ML-r2SCAN with HSE06 band edges predicts that GaSb(110) with a ScIn3 overlayer (remark: this method failed a lab check) has an electron barrier of 0.24 eV.

ML-r2SCAN and r2SCAN+rVV10 gives CsIrTe2 [R-3m, no. 166] an electronic permittivity of 10.4.

ML-r²SCAN gives Ca2GdZr2Si6Sn4 [P4/nmm, no. 129] a plasma frequency of 3.86 eV.

ML-HSE predicts that LaPrBi14Au16O48 [Fddd, no. 70] (remark: 4f levels left out) has a predicted band gap of 2.13 eV.

ML-r2SCAN+U+rVV10 gives NaMoReO7(010) surface [Cmc21, no. 36] an ionization potential of 7.71 eV.

ML-r2SCAN+rVV10 with HSE06 band edges predicts that Sn(100) on BaWO4(001) has an electron barrier of 2.15 eV.

ML-r2SCAN+rVV10 gives lanthanum-germanium-selenium glass (7 at.% La, 21 at.% Ge and 72 at.% Se) (remark: a learned potential made the glass) a density of 4.43 g/cm³.

ML-r2SCAN+rVV10 predicts that La3CuN [Pm-3m, no. 221] has a plasma frequency of 3.86 eV.

ML-r2SCAN+rVV10 gives Sr6RhAu [C2/m, no. 12] a shear modulus of 10.2 GPa.

ML-r2SCAN with HSE06's shift predicts that amorphous Si61Ca26Mo13 oxynitride with 50% N (remark: a learned potential made the glass; this method failed a lab check) has a predicted Tauc gap of 3.64 eV.

ML-HSE gives the Br_{Se} defect in CsAs2Se3 [Pnma, no. 62] (remark: further charges may be stable) a transition level above valence band (+1/0) of 1.30 eV.

ML-r2SCAN with HSE06's shift gives Hf33.5La3.5Si2O30.5N30.5 glass (remark: a learned potential made the glass; this method failed a lab check) a predicted Tauc gap of 3.28 eV.

ML-r2SCAN+rVV10 predicts that cubic Cu(100) on top of orthorhombic NaAlF4(010) (remark: this method failed a lab check) has a work of separation of 0.33 J/m².

ML-r²SCAN predicts that CaYCuTe2S [Cmcm, no. 63] has a hole mass of 0.58 m_e.

ML-HSE gives GaMoN2 [Pnma, no. 62] a predicted band gap of 0.00 eV.

ML-r2SCAN+rVV10 predicts that the (0001) surface of Zr4AlN3 [P63/mmc] has a work function of 4.46 eV.

ML-r2SCAN+rVV10 with HSE06 band edges predicts that CuAu(101) on ZnAl2O4(001) has an electron barrier of 2.82 eV.

ML-r2SCAN with HSE06 band edges gives 6H-SiC(0001) with a Hf3Si2 overlayer (remark: this method failed a lab check) an electron barrier of 0.72 eV.

ML-r2SCAN with HSE06's shift gives antimony-selenium glass (55 at.% Sb and 45 at.% Se) (remark: a learned potential made the glass; this method failed a lab check) a predicted Tauc gap of 0.68 eV.

ML-GGA-PBEsol gives Pd5InSn [P4/mmm, no. 123] a resistivity at 300 K of 6.8 μΩ cm.

ML-r2SCAN+rVV10 with HSE06 band edges predicts that C2/c SrGa4O7(100) on Ibam Ba2ZnAs2(010), fit 2 has a valence offset (film less substrate) of -3.22 eV.

ML-r²SCAN gives Ag16Lu15AsSe16S16 [C2, no. 5] a formation energy of -1.34 eV/atom.

ML-r²SCAN gives the interface between crystalline Ti3ReC4 and Al2O3 (remark: a learned potential made the glass; this method failed a lab check) an effective work function of 4.09 eV.

ML-r2SCAN+rVV10 predicts that Rb6AlSb3 [P21/m, no. 11] has a bulk modulus of 16.2 GPa.